Neural-network predictions

Li4Mg2SiSe2 [P-3m1, trigonal] by an ML model of an optimally tuned hybrid with spin-orbit coupling -> estimated band gap 1.49 eV
diniobium carbide (Nb2C) [P-3m1, trigonal] by ML-r²SCAN -> bulk modulus B 230 GPa